Formula; Space group; Case; Theory; Remark; Result
Y dissolved in Pt at 800 K; -; -; ML-r2SCAN; -; intergranular segregation free energy -0.68 eV
TiCu on GaN(10-10); -; -; ML-r2SCAN with HSE06 band edges; this method failed a lab check; Schottky barrier to the conduction band 0.57 eV
CaMnCu3Sn3 intermetallic; Pmm2; -; ML-r2SCAN; -; predicted electronic band gap 0.00 eV
MnReCd5 intermetallic; I-4; -; ML-r2SCAN; -; modulus of rigidity 29.1 GPa
IrSbS3; Pnma; -; ML-r2SCAN; -; electronic part of the relative permittivity at the r²SCAN level 13.8
AgCaP2O7; C2; at 300 K; ML-r2SCAN; -; phonon thermal conductivity of the isotopically pure crystal 1.89 W/m·K
interface of BaZrO3 with KNb0.5Sb0.5O3, coherently strained to (001)-oriented SrZrO3; -; -; an ML model of a dielectric-dependent hybrid+SOC; this method failed a lab check; valence band offset E_v(BaZrO3) − E_v(KNb0.5Sb0.5O3) -0.17 eV
AuFe4 intermetallic; I4/m; (1 2 1) face; ML-r2SCAN; -; WF 4.73 eV
ZrGe in contact with GaN (0001); -; -; ML-r2SCAN with HSE06 band edges; this method failed a lab check; Schottky barrier to the conduction band 0.92 eV
amorphous Fe-B-Si-P (19 at.% B, 16 at.% Si and 12 at.% P, balance Fe); -; -; ML-r2SCAN; a learned potential made the glass; mass density ρ_m 6.23 g/cc
Ga on InAlP2(001); -; -; ML-r2SCAN; -; specific interface energy γ_i 0.32 J/m2
Pmc21 ScAlN2(010) [wurtzite (10-10)] on P4/nmm SnO(001); -; -; ML-r2SCAN+rVV10 with HSE06 band edges; -; valence band offset E_v(ScAlN2) − E_v(SnO) -1.11 eV
IrSn in contact with ZnO (000-1); -; -; ML-r2SCAN with HSE06 band edges; this method failed a lab check; Schottky barrier to the conduction band 0.32 eV
Lu0.8Al0.2O1.5 on 4H-SiC; -; -; ML-r2SCAN with hybrid band edges; "a learned potential made the glass; this method failed a lab check"; electron injection barrier 0.32 eV
potassium antimonide (K3Sb); Fm-3m; substitutional Ba impurity at the K site (Ba_K); ML-DD-RSH-CAM; further charges may be stable; (0/+1) charge transition level above the VBM 1.93 eV
Ba2Tc2SbN7; P-1; -; ML-r2SCAN; -; hole effective mass m_h* 4.5 m_e